* triclinic Al₁₀Cu₁₁Ni₄Sc (P1̄), (001) surface: ML-RPBE RPBE adsorption energy of O -1.10 eV
* Sn(110)/KN₃(100): ML-r2SCAN+rVV10 with HSE06 band edges (remark: this method failed a lab check) electron Schottky barrier 3.03 eV
* β-AlₓIn₁₋ₓGaO₃ (x = 0.75)/β-AlGaO₃ heterojunction, pseudomorphic on β-Al₀.₂₅Ga₁.₇₅O₃(2̄01): an ML model of a dielectric-dependent hybrid with spin–orbit coupling (remark: this method failed a lab check) Ec(β-AlGaO₃) - Ec(β-Al₀.₇₅In₀.₂₅GaO₃) 0.33 eV
* orthorhombic AuPt₂Ti (Pmmn): ML-r²SCAN elastic shear modulus 69 GPa
* Ti₃Rh₅ contact to GaN(101̄0): ML-r²SCAN specific interfacial energy 1.26 J m-2
* monoclinic AcF₅Sn (C2/c): ML-r²SCAN conduction-band effective mass 1.03 m0
* B₆P(101̄1) covered by Ga₂AsP(100) [zincblende (110)]: ML-r2SCAN+rVV10 with HSE06 band edges Ev(Ga₂AsP) - Ev(B₆P) 0.96 eV
* orthorhombic B₅Nb₃Zr (Pmm2): ML-r²SCAN bulk resistivity at room temperature 11.3 μΩ·cm